Estimates, from a fitted model

BaAgSF0.85Cl0.15 is associated with an ML-estimated band gap E_g of 3.19 eV.
Datasheet — europium monosilicide
ML-estimated hardness ........ 2.9 GPa
Property summary for Ce0.02Nd0.98Al0.93Ge0.98: ML-estimated Young's modulus E, 120 gigapascals.
# room-temperature ML-estimated heat of formation for Cu6Sb4S9
value = '-0.31 eV/atom'
Sample: SrBi4S7. Known ML-estimated bandgap: 1.37 eV.
The accepted ML-estimated thermal conductivity of trigonal GeSb4Te6.3Se0.7 (P-3m1, no. 164) is 0.0071 W/(cm K).
Moreover, Sr6Se5S has an ML-estimated minimum direct gap of 3.67 eV.
monoclinic NaSn2P3 (space group C2/c, no. 15) displays an ML-estimated bandgap of 0.69 eV.